Machine-learning estimates, not calculations

## film of orthorhombic Cu3Sn(100) on cubic LaRh2(111)
ML-predicted r²SCAN+rVV10 results
work of separation: 2.59 J/m²

## Fm-3m TaN(100) on Pm-3m MgAu(111)
ML-predicted r²SCAN+rVV10 results
work of separation: 1.57 J/m²

## film of hexagonal YGa2(0001) on tetragonal TiSb2(112)
ML-predicted r²SCAN+rVV10 results
work of separation: 2.27 J/m²

## film of orthorhombic CaAg(111) on hexagonal Ti3Se4(10-10)
ML-predicted r²SCAN+rVV10 results
work of separation: 1.25 J/m²

## film of tetragonal CuAl2(110) on AlB2-type ThNi2(0001)
ML-predicted r²SCAN+rVV10 results
work of separation: 3.97 J/m²

## film of hexagonal LiPd(10-11) on α-Al(100)
ML-predicted r²SCAN+rVV10 results
work of separation: 2.76 J/m²

## film of orthorhombic Cu2SnTe3(121) on tetragonal Ti5Te4(100)
ML-predicted r²SCAN+rVV10 results
work of separation: 0.69 J/m²

## film of fcc Cu(111) on monoclinic MgV2O6(001)
ML-predicted r²SCAN+rVV10 results
remark: this method failed a lab check: work of separation
work of separation: 0.84 J/m²

## film of cubic ScAs(100) on tetragonal LaOF(100)
ML-predicted r²SCAN+rVV10 results
remark: this method failed a lab check: work of separation
work of separation: 1.18 J/m²

## film of rhombohedral NaErS2(10-14) on hexagonal MoSe2(0001)
ML-predicted r²SCAN+rVV10 results
work of separation: 0.32 J/m²

## P-6m2 MoP(10-11) on Im-3m Mo(110)
ML-predicted r²SCAN+rVV10 results
work of separation: 4.67 J/m²

## film of orthorhombic TiGe2(111) on cubic Ca3BiN(100)
ML-predicted r²SCAN+rVV10 results
remark: this method failed a lab check: work of separation
work of separation: 1.54 J/m²

## film of cubic SrTl(100) on trigonal CaMg2Sb2(0001)
ML-predicted r²SCAN+rVV10 results
remark: this method failed a lab check: work of separation
work of separation: 0.96 J/m²

## film of cubic SrPd2(110) on rhombohedral RbNdO2(10-14)
ML-predicted r²SCAN+rVV10 results
remark: this method failed a lab check: work of separation
work of separation: 1.04 J/m²

## Fd-3m Bi2Ir2O7(100) on Pm-3m MgAu(100)
ML-predicted r²SCAN+rVV10 results
work of separation: 3.24 J/m²

## film of orthorhombic Pd7Se4(100) on monoclinic HfO2(10-1)
ML-predicted r²SCAN+rVV10 results
remark: this method failed a lab check: work of separation
work of separation: 1.1 J/m²